Approximate values: calculated results with some random noise added.

Approximate DFT-r2SCAN puts the migration barrier (in all three dimensions) for Ni-vacancy-assisted migration of Ni-site Al in Ni at 0.99 eV.
In the case of the 2D heterostructure BiOCl/SrFI (remark: this method failed a lab check: barrier for holes), the hole barrier from the lower sheet into the upper from approximate r²SCAN+rVV10 with HSE06 band edges is 0.71 eV.
Density functional theory with approximate DFT-r2SCAN puts the partition energy (inside In0.5Al0.5As less inside In0.5Ga0.5As) for germanium incorporated on aluminum, gallium or indium sites at the interface between In0.5Al0.5As and the In0.5Ga0.5As(001) substrate (1.44×10¹⁴ per cm²) at about 0.2 eV.
Note on the C-Sr pair (C(O)–Sr(Hf)) in ordered Hf0.5Zr0.5O2 (Pc, No. 7, an ordered alloy): binding energy (positive if they attract) (C_O(+1) + Sr_Hf(-2) → C_O–Sr_Hf(-1)) with approximate PBE0 is 0.85 eV.
If approximate DFT-HSE06 is used for the Li-Sc pair (Li(Mg)–Sc(Mg)) in MgO (remark: at or just beyond a band edge in HSE06), the resulting transition level below conduction band (0/-1) is about -0.36 eV.
Q: What is the approximate DFT-r2SCAN partition energy (inside Si0.5Ge0.5 less inside Si) for In in place of Ge or Si at the interface of Si0.5Ge0.5 on Si(110) (1.19×10¹⁴ per cm²) (remark: the alloy is an ordered stand-in)? A: -0.23 eV.
[approximate PBE0] The transition level above valence band (-1/-3) for F on O's site next to interstitial O in HfO2 (Pca21) (remark: F_O–O_i(-1) has rearranged away from the named sites; the host may rearrange around F_O–O_i(-3)) is about 6.04 eV.
The value we adopt for the approximate DFT-r2SCAN solute-vacancy binding energy (positive if they attract) of Al-vacancy-assisted migration of Al-site In in Al is 0.2 eV.
With approximate PBE0, the binding energy (positive if they attract) (Ga_Zn(+1) + Li_Zn(-1) → Ga_Zn–Li_Zn(0)) for the Ga-Li pair (Ga(Zn)–Li(Zn)) in GaInO4Zn (P2/m, No. 10, an ordered alloy) is about 0.7 eV.
Question: For N solute in Au at 650 K, what is the segregation energy at the deepest site in approximate DFT-r2SCAN? Answer: about -0.8 eV.
We consider Fe in place of Ga or In at the interface of In0.25Ga0.75N on GaN(0001) (2.85×10¹⁴ per cm²) (remark: a nearly equal site gives another shift), for which the approximate DFT-r2SCAN segregation energy (from the interior of GaN) is about 0.0 eV.
The approximate DFT-r2SCAN number for the top of the highest hop in which the guest moves of O-vacancy-assisted migration of O-site Cl in zircon-type HfO4Si (1+ charge state) (remark: At the highest saddle the closed shell isn't the lowest electronic state) is 3.61 eV.
If approximate DFT-HSE06 is used for the N-Y pair (N(O)–Y(Zr)) in ordered Hf0.5Zr0.5O2 (Pc, No. 7, an ordered alloy) (remark: the host may rearrange around N_O–Y_Zr(+6); N_O–Y_Zr(+6) may not be converged; the host may rearrange around N_O(+7); N_O(+7) may not be converged; the host may rearrange around Y_Zr(+1)), the resulting binding energy (positive if they attract) (Fermi level at the host's own trapped hole's level) is 1.3 eV.
The transition level above valence band (0/-1) for a vacancy of S next to interstitial H in 2H-MoS2 (P63/mmc), according to approximate DFT-HSE06, is 0.21 eV.
Within approximate DFT-r2SCAN, the transition level above valence band (+1/0) for the Si-H pair (Si(C)–H(i)) in C (Fd-3m, No. 227) (remark: Si_C–H_i(0) is lower with its parts further apart) comes to 1.8 eV.
For reference, the approximate DFT-HSE06 metastable transition level above valence band (-1/-2) for the Mg-N pair (Mg(Hf)–N(O)) in ordered Hf0.5Zr0.5O2 (Pc, No. 7, an ordered alloy) is about 2.40 eV.
